Machine-learning estimates, not calculations

- I4/mmm ZrAl3(001) on P4/nmm NdSF(001): ML-r2SCAN+rVV10 (remark: this method failed a lab check: work of separation) work per unit area to separate the interface into two free surfaces 1.63 J/m2
- ScSi (010) on CuAu (110): ML-r2SCAN+rVV10 work per unit area to separate the interface into two free surfaces 2.49 J/m2